Estimates, from a fitted model

ML-estimated band gap [eV]
Cu₀.₅GeSr₀.₀₁Pb₁.₇₄S₄ 1.6
Sr3CoN3 0.60
NaInSn₂S₆ 2.0
YSBO₂ 4.1
NaTiInS₄ 1.7
KAsSe₃ 1.8
Ag₁.₃₃Cu₁.₆₇PS₄ 2.4
BaLi₂PdS₄ 1.5
Sr₃As₂S₈ 2.4
MgSi₀.₉₄Ge₀.₀₆O₃ 7.9
BaGeCdSe4 2.6
cubic Ag₆PO₅Br (F4̄3m) 2.1
CaSc₃AgS₆ 2.1
CuZr₂O₄ 2.5
Na₂Ga₂GeSe₆ 2.6
YHSO 3.9